# Properties predicted by machine learning (not calculations)

With ML-r2SCAN, we obtain for glassy Si0.7Al0.18Ta0.12O1.97 (remark: a learned potential made the glass) an E_form of -2.94 eV/atom. With ML-r2SCAN+D3, we obtain for amorphous B11Te77Se12 (remark: a learned potential made the glass) an E_form of 0.01 eV/atom. Calculations on glassy Ge22Sb8Se21Te49 with ML-r2SCAN+D3 (remark: a learned potential made the glass) yield an E_form of -0.02 eV/atom. Calculations on amorphous Ge14Te81Se5 with ML-r2SCAN+D3 (remark: a learned potential made the glass) yield an E_form of 0.08 eV/atom. With ML-r2SCAN+D3, we obtain for glassy As13Ge9Se74Te4 (remark: a learned potential made the glass) an E_form of -0.02 eV/atom. With ML-r2SCAN, we obtain for glassy Al0.66Si0.3Ti0.04O1.67 (remark: a learned potential made the glass) an E_form of -3.05 eV/atom. Calculations on glassy Al0.51Y0.38Si0.07Mg0.04O1.515 with ML-r2SCAN (remark: a learned potential made the glass) yield an E_form of -3.37 eV/atom. With ML-r2SCAN, we obtain for glassy SiLaTaOxNy (Si:La:Ta = 48:41:11, O:N = 77:23) (remark: a learned potential made the glass) an E_form of -2.83 eV/atom.